Rough figures, taken from calculations and perturbed at random

We ran approximate r2SCAN on interstitial Au atoms, q = +3 in HfO2 (P21/c) (monoclinic) and found that its rate-limiting migration barrier (in all three dimensions) is 3.93 eV.

We ran approximate r2SCAN on diffusing Ge interstitials [+4] in TiO2 (I41/amd) (anatase) and found that its activation energy for migration (in all three dimensions) is 1.34 eV.

When Ni_Ta–V_Ta pair in TaN (WC-type) is calculated with approximate r2SCAN, the hopping barrier for long-range diffusion (within the (0 0 1) plane) is 3 eV.

When Zr in interstitial configuration with charge +4 in LaAlO3 (R-3c) (rhombohedral) is calculated with approximate r2SCAN (remark: In r2SCAN a form with the displaced host atom further from the guest, or the host further rearranged, lies up to 0.5 eV below the lowest compact form), the migration barrier (in all three dimensions) is 2.66 eV.

We ran approximate HSE06 on the Au interstitial [+1] in InGaAs2 (ordered zinc-blende) and found that its hopping barrier for long-range diffusion (within the (0 0 1) plane) is 0.73 eV.

When the 0 state of Pd(i) in bixbyite Sc2O3 is calculated with approximate HSE06, the energy barrier for diffusion (excluding formation) (in all three dimensions) is 0.99 eV.

When the Zr_Ga-V_Ga pair with charge -2 in GaN (wurtzite) is calculated with approximate HSE06, the energy barrier for diffusion (excluding formation) (in all three dimensions) is 2.45 eV.

When mobile interstitial Pd in charge state +2 in BN (zinc-blende, unpaired electrons: 2) is calculated with approximate HSE06 (remark: If the spin changes on the way, to 0 unpaired electrons, the barrier in r2SCAN could be as low as 2.29 eV; In HSE06 the form with 0 unpaired electrons is 0.10 eV lower, and its own barrier is 2.36 eV), the migration enthalpy (in all three dimensions) is 2.36 eV.

We ran approximate r2SCAN on interstitial Na in charge state +1 in zinc-blende InP and found that its migration barrier (in all three dimensions) is 0.67 eV.

When Zn migration by the vacancy mechanism in Cu (Fm-3m) (fcc, on Cu's site, paired with a vacancy of Cu) is calculated with approximate r2SCAN, the long-range migration barrier (in all three dimensions) is 0.71 eV.

We ran approximate r2SCAN on substitutional Fe on the Al sublattice diffusing with a Al vacancy in charge state -3 in AlAs (zinc-blende, unpaired electrons: 5) and found that its migration enthalpy (in all three dimensions) is 1.62 eV.

We ran approximate r2SCAN on Ca_Be bound to a nearest-neighbour Be vacancy carrying total charge -2 in BeO (P63mc) (wurtzite) and found that its migration barrier (within the (0 0 1) plane) is 1.79 eV.

When chlorine migration by the interstitial mechanism in ZrSiO4 (I41/amd) (zircon-type, charge -1) is calculated with approximate HSE06 (remark: In r2SCAN a form with the displaced host atom further from the guest, or the host further rearranged, lies up to 0.5 eV below the lowest compact form), the migration enthalpy (along [0 0 1]) is 0.13 eV.

When K on interstitial sites with charge +1 in rutile SnO2 is calculated with approximate HSE06, the migration enthalpy (along [0 0 1]) is 0.38 eV.

When Ta on interstitial sites in charge state 0 in silicon (unpaired electrons: 1) is calculated with approximate r2SCAN (remark: If the spin changes on the way, to 3 unpaired electrons, the barrier in r2SCAN could be as low as 2.43 eV; If the spin changes on the way, to 3 unpaired electrons, the barrier in HSE06 could be as low as 2.36 eV), the hopping barrier for long-range diffusion (in all three dimensions) is 2.18 eV.

We ran approximate r2SCAN on interstitial Pd diffusion in YF3 (Pnma) (orthorhombic, charge 0) and found that its long-range migration barrier (along [0 1 0]) is 0.61 eV.

We ran approximate HSE06 on Si interstitial in charge state +2 in zinc-blende BAs (remark: In r2SCAN a form with the displaced host atom further from the guest, or the host further rearranged, lies up to 0.8 eV below the lowest compact form) and found that its energy barrier for diffusion (excluding formation) (in all three dimensions) is 1.46 eV.